Surrogate-model predictions

Formula	Method	Remark	W_sep [J/m2]
TiSe2 (0001) on ZrCoBi (100)	ML-estimated r2SCAN+rVV10	this method failed a lab check: work of separation	1.4
ThTe (111) on ZrN (100)	ML-estimated r2SCAN+rVV10	-	1.5
Pm-3m TaIr3(100) on P63/mmc AuSn(10-10)	ML-estimated r2SCAN+rVV10	-	3.17
Ta2N (10-10) on GdAlO3 (100)	ML-estimated r2SCAN+rVV10	this method failed a lab check: work of separation	2.45
LiCl (100) on Rb2Te (111)	ML-estimated r2SCAN+rVV10	-	0.2
Cu (111) on CuGaSe2 (110)	ML-estimated r2SCAN+rVV10	this method failed a lab check: work of separation	1.46
Fe3Al2Si4 (010) on P2O5 (100)	ML-estimated r2SCAN+rVV10	this method failed a lab check: work of separation	0.85
MgSe (100) on NaLuS2 (10-14)	ML-estimated r2SCAN+rVV10	-	1.14
VIr3 (100) on LiRhO2 (10-14)	ML-estimated r2SCAN+rVV10	this method failed a lab check: work of separation	3.31
LaNi2 (100) on ScRh3 (110)	ML-estimated r2SCAN+rVV10	-	3.66
PtSn2 (110) on CaCl2 (110)	ML-estimated r2SCAN+rVV10	this method failed a lab check: work of separation	0.27
Zn (10-10) on IrO2 (101)	ML-estimated r2SCAN+rVV10	-	2.19